Estimates, from a fitted model

For each compound: ML-estimated direct band gap [eV]; ML-estimated band-gap energy [eV]; ML-estimated highest optical phonon frequency [cm⁻¹]
Mg0.81Cd0.19CO3 is 6.73, 5.93, 1500
In0.3Sn0.7S is 1.42, 1.17, 290
Mg3SbAs is 1.81, 0.82, 280
Bi4Ta2Ba4O15 is 3.17, 2.82, 730
SrSbS3 is 2.33, 1.97, 350
CuSHCl is 2.84, 2.61, 2100
Gd3SBr4O4 is 4.29, 4.16, 870
Nb2NO10 is 3.40, 3.16, 1600
Sb2Ir2O7 is 1.65, 1.64, 750
Rb4SiS4 is 3.89, 3.50, 570
HgAl2TiS6 is 2.06, 1.75, 510
HgCu2SiTe4 is 0.89, 0.84, 360
Rb3Li3Ba3As4 is 1.46, 1.15, 380
ZrSi3As3 is 0.77, 0.64, 440
Ag4TiSe4 is 1.54, 1.28, 300
Dy2SrS4 is 2.95, 2.92, 320